# Approximate values from a learned model for materials that may not exist (not calculations)

Q: What does an ML model of the study of a defect (r2SCAN, against HSE06's band edges) give for Mn substituting for vanadium in CuVO3 (R-3, rhombohedral) (remark: further charges may be stable)?
A: The defect's formation energy in mid-gap, under the growth that favours it is 0.65 eV.

Task: estimate the ML-DFT (r2SCAN) result for non-crystalline Zn25.3Al10.6Hf10.1O38.8N15.1 (remark: a learned potential made the glass).
Answer: static dielectric constant 14.6